According to ML-HSE06, Li7AsO6 in R3 has an electronic contribution to the dielectric constant of 2.85.